Estimated by a model fitted to DFT

* c-Si, extra, interstitial Cu atom beside a Cr interstitial: surrogate HSE06 charge-neutral pair binding energy 0.66 eV